# Predictions of a model fitted to DFT for possibly hypothetical materials (not simulated directly)

compound, symmetry, method, LSPR quality factor −ε′/ε″ (λ = 633 nm)
V₆PtAu, "Pm3̄, No. 200", ML-DFT (r2SCAN), 0.2
IrAu₃Pd₄, "P4/mmm, No. 123", ML-DFT (r2SCAN), 0.8
SmPdHg, P-62m, ML-DFT (r2SCAN), 0.1
Rh₂CuAu₃, "Cmmm, No. 65", ML-DFT (r2SCAN), 0.6
Sr₄Ca₃Zn₁₀Ga₂, "Cm, No. 8", ML-DFT (r2SCAN), 0.6
ZnCu₃Ni₁₂, "P2₁/m, No. 11", ML-DFT (r2SCAN), 0.7
Y₃Ba₃Ir₂Sb, "P6̄2m, No. 189", ML-DFT (r2SCAN), 0.0
Mg₄Zn₅Ga₁₂Au₆, "Amm2, No. 38", ML-DFT (r2SCAN), 0.8
Pd8AlBi2, C2/m, ML-DFT (r2SCAN), 0.3
LaPd₅Sb₂, "Immm, No. 71", ML-DFT (r2SCAN), 0.2
ZnGe₁₂Tl₆, "R3̄, No. 148", ML-DFT (r2SCAN), 0.1
SiAu₃, "I4/mmm, No. 139", ML-DFT (r2SCAN), 0.3